Machine-learning estimates, not calculations

| Crystal | Symmetry | System | Functional | Remark | Result |
|---|---|---|---|---|---|
| alpha-Al2O3 | R-3c | complex of F substituting for O and a Fe_Al substitution | surrogate HSE06 | shallow levels aren't counted | +3/+2 thermodynamic level below the CBM 8.08 eV |
| anatase TiO2 | - | 1NN complex of substitutional Sc on the Ti site with the H interstitial | surrogate HSE06 | shallow levels aren't counted | CBM-referenced depth of ε(+1/0) 2.9 eV |
| monoclinic HfO2 | P21/c | nitrogen substituting for oxygen paired with a missing hafnium atom | estimated HSE06 | shallow levels aren't counted | transition level below conduction band (-2/-3) 2.57 eV |
| bulk 2H-WSe2 | - | Sn on the W site beside substitutional C on the W sublattice | ML-estimated HSE06 | shallow levels aren't counted | CBM-referenced depth of ε(-1/-2) 0.72 eV |